Estimated by a model fitted to DFT

bismuth oxide (010) with an AgMg (110) overlayer was studied in ML-estimated r2SCAN+rVV10 (remark: this method failed a lab check: a work of adhesion's change between two substrates), where its separation work equals 0.75 J m⁻².
Ama2 Sr2SnS4(010) on Fd-3m Gd2Ti2O7(110) was studied in ML-estimated r2SCAN+rVV10, where its ideal work of separation (W<sub>sep</sub>) equals 1.02 J m⁻².
Within ML-estimated r2SCAN+rVV10, a fcc platinum (111)/orthorhombic nickel monosilicide (011) junction is found to have an ideal work of separation (W<sub>sep</sub>) of 4.05 J m⁻².
a hexagonal beryllium (10-10)/hexagonal scandium diboride (11-20) junction was studied in ML-estimated r2SCAN+rVV10, where its ideal work of separation (W<sub>sep</sub>) equals 3.7 J m⁻².
Within ML-estimated r2SCAN+rVV10, a hexagonal tantalum disilicide (10-10)/trigonal cadmium metaarsenate (10-10) junction (remark: this method failed a lab check: work of separation) is found to have an ideal work of separation (W<sub>sep</sub>) of 3.19 J m⁻².
Within ML-estimated r2SCAN+rVV10, Ag(001) on B-ended ReB2(0001) (rhenium diboride structure) (remark: this method has passed no lab check, and failed one on pairs that react) is found to have a separation work of 1.79 J m⁻².
Pm-3m Ti3InN(110) on P4/mmm PdHg(101) was studied in ML-estimated r2SCAN+rVV10, where its ideal work of separation (W<sub>sep</sub>) equals 3.32 J m⁻².
a hexagonal Ti<sub>2</sub>GaC (0001)/rhombohedral Y<sub>6</sub>WO<sub>12</sub> (10-11) junction was studied in ML-estimated r2SCAN+rVV10 (remark: this method failed a lab check: work of separation), where its ideal work of separation (W<sub>sep</sub>) equals 2.39 J m⁻².
Within ML-estimated r2SCAN+rVV10, Pm-3m Sr3SnO(100) on Cmcm BaPd(010) is found to have an ideal work of separation (W<sub>sep</sub>) of 0.86 J m⁻².
Within ML-estimated r2SCAN+rVV10, a fluorite-type PtIn<sub>2</sub> (111)/cubic iridium (110) junction is found to have an ideal work of separation (W<sub>sep</sub>) of 3.53 J m⁻².
Within ML-estimated r2SCAN+rVV10, Fddd TiSi2(010) on P63/mmc Zr(10-11) is found to have an ideal work of separation (W<sub>sep</sub>) of 3.66 J m⁻².
Within ML-estimated r2SCAN+rVV10, a tetragonal zinc fluoride (100)/cubic lithium antimonide (100) junction is found to have an ideal work of separation (W<sub>sep</sub>) of 1.34 J m⁻².
a monoclinic Pt<sub>6</sub>Si<sub>5</sub> (001)/monoclinic magnesium metavanadate (001) junction was studied in ML-estimated r2SCAN+rVV10 (remark: this method failed a lab check: work of separation), where its ideal work of separation (W<sub>sep</sub>) equals 0.83 J m⁻².
Within ML-estimated r2SCAN+rVV10, Pm-3m YPt3(100) on Cmcm InBr(010) (remark: this method failed a lab check: work of separation) is found to have an ideal work of separation (W<sub>sep</sub>) of 1.76 J m⁻².
Within ML-estimated r2SCAN+rVV10, Zr(0001) on TiN(001) (rock salt structure) (remark: this method has passed no lab check, and failed one on pairs that react) is found to have a separation work of 3.25 J m⁻².
a cubic HoTl (100)/cubic TiIr<sub>3</sub> (110) junction was studied in ML-estimated r2SCAN+rVV10, where its ideal work of separation (W<sub>sep</sub>) equals 4.78 J m⁻².
Within ML-estimated r2SCAN+rVV10, titanium monoboride (210) with a bismuth (0001) overlayer (remark: this method has passed no lab check, and failed one on pairs that react) is found to have a separation work of 1.34 J m⁻².
Within ML-estimated r2SCAN+rVV10, a cubic thorium mononitride (111)/trigonal platinum diselenide (0001) junction is found to have an ideal work of separation (W<sub>sep</sub>) of 3.01 J m⁻².
Within ML-estimated r2SCAN+rVV10, a L12 VRh<sub>3</sub> (110)/tetragonal dimolybdenum boride (101) junction is found to have an ideal work of separation (W<sub>sep</sub>) of 6.19 J m⁻².
Within ML-estimated r2SCAN+rVV10, a B2 ErMg (110)/orthorhombic Ba<sub>2</sub>ZnSb<sub>2</sub> (011) junction (remark: this method failed a lab check: work of separation) is found to have an ideal work of separation (W<sub>sep</sub>) of 1.34 J m⁻².
P63/mcm Ta5N6(10-10) on P4/mbm KAlF4(001) was studied in ML-estimated r2SCAN+rVV10 (remark: this method failed a lab check: work of separation), where its ideal work of separation (W<sub>sep</sub>) equals 0.85 J m⁻².
Within ML-estimated r2SCAN+rVV10, a rhombohedral cadmium cyanamide (01-12)/olivine-type calcium orthogermanate (100) junction is found to have an ideal work of separation (W<sub>sep</sub>) of 0.87 J m⁻².
Within ML-estimated r2SCAN+rVV10, a CrB-type tantalum monoboride (010)/hexagonal gallium nitride (10-10) junction (remark: this method failed a lab check: work of separation) is found to have an ideal work of separation (W<sub>sep</sub>) of 3.62 J m⁻².
Within ML-estimated r2SCAN+rVV10, P21/c NdPO4(001) on I41/amd LuVO4(100) is found to have an ideal work of separation (W<sub>sep</sub>) of 1.22 J m⁻².